Estimates, from a fitted model

# ML-estimated direct band gap [eV]
PdBa2N2 | 1.16
IrBa2Se4 | 0.70
Ge3S5 | 2.76
Eu3Ag2Sn1.9Ge0.1S8 | 2.24
Ba4NaGe3IO10 | 4.92
Al1.81Fe0.19O3 | 4.18
FeClO2 | 2.42
Sc2CdO4 | 4.89
La0.55Bi1.45S3 | 1.42
GaAs0.9Bi0.1 | 0.94
ordered Cd0.25Hg0.75Te | 0.18
SN2 (P41212) | 4.23
Pt2BaI10 | 1.32
CrSe3 | 0.72
La0.58Bi1.42O3 | 3.19
CdTe3Si | 1.59
RbNd3P4O15 | 7.19